* crystalline Ir3Au deposited on a-Al2O3: ML-r2SCAN (remark: a learned potential made the glass) unrelaxed work of separation 1.06 J/m2
* crystalline Sc on amorphous Al2O3: ML-r2SCAN (remark: a learned potential made the glass) unrelaxed work of separation 4.69 J/m2
* crystalline PdRu deposited on a-Al2O3: ML-r2SCAN (remark: a learned potential made the glass) unrelaxed work of separation 1.20 J/m2
* Ni3Bi deposited on a-SiO2: ML-r2SCAN (remark: a learned potential made the glass) unrelaxed work of separation 0.04 J/m2
* Ta3Au deposited on a-HfO2: ML-r2SCAN (remark: a learned potential made the glass) unrelaxed work of separation 2.59 J/m2
* Ta3W deposited on a-ZrO2: ML-r2SCAN (remark: a learned potential made the glass) unrelaxed work of separation 3.71 J/m2
* crystalline HfWN2 deposited on a-HfO2, with 7 O/nm² at the interface: ML-r2SCAN (remark: a learned potential made the glass) unrelaxed work of separation 4.68 J/m2
* Co3W deposited on a-HfO2, with 2 O/nm² at the interface: ML-r2SCAN (remark: a learned potential made the glass) unrelaxed work of separation 2.63 J/m2
* MoPt deposited on a-HfO2, with 7 O/nm² at the interface: ML-r2SCAN (remark: a learned potential made the glass) unrelaxed work of separation 2.77 J/m2
* Pt3Sr on amorphous HfSiO4: ML-r2SCAN (remark: a learned potential made the glass) unrelaxed work of separation 1.42 J/m2
* IrZr deposited on a-Al2O3, with 2 O/nm² at the interface: ML-r2SCAN (remark: a learned potential made the glass) unrelaxed work of separation 3.23 J/m2
* Nb3W on amorphous HfO2: ML-r2SCAN (remark: a learned potential made the glass) unrelaxed work of separation 3.12 J/m2
* AgHf on amorphous ZrO2: ML-r2SCAN (remark: a learned potential made the glass) unrelaxed work of separation 2.68 J/m2
* Cd3Sn deposited on a-HfO2: ML-r2SCAN (remark: a learned potential made the glass) unrelaxed work of separation 0.54 J/m2
* CoPb deposited on a-HfO2: ML-r2SCAN (remark: a learned potential made the glass) unrelaxed work of separation 0.19 J/m2
* Cr3Hf deposited on a-Al2O3: ML-r2SCAN (remark: a learned potential made the glass) unrelaxed work of separation 3.08 J/m2
* SbGa deposited on a-HfO2: ML-r2SCAN (remark: a learned potential made the glass) unrelaxed work of separation 0.92 J/m2
* Ru3Al deposited on a-ZrO2, with 7 O/nm² at the interface: ML-r2SCAN (remark: a learned potential made the glass) unrelaxed work of separation 2.94 J/m2
* crystalline Nb3HfN4 on amorphous ZrO2 with 4.5 O/nm² between them: ML-r2SCAN (remark: a learned potential made the glass) unrelaxed work of separation 4.82 J/m2
* crystalline W3Ir deposited on a-HfSiO4: ML-r2SCAN (remark: a learned potential made the glass) unrelaxed work of separation 1.92 J/m2
* crystalline MoNi on amorphous Al2O3: ML-r2SCAN (remark: a learned potential made the glass) unrelaxed work of separation 2.27 J/m2
* crystalline Ti3ZrC4 deposited on a-ZrO2: ML-r2SCAN (remark: a learned potential made the glass) unrelaxed work of separation 2.10 J/m2
* crystalline HfNbN2 on amorphous HfSiO4 with 7 O/nm² between them: ML-r2SCAN (remark: a learned potential made the glass) unrelaxed work of separation 3.35 J/m2
* Be3Rh deposited on a-ZrO2: ML-r2SCAN (remark: a learned potential made the glass) unrelaxed work of separation 3.49 J/m2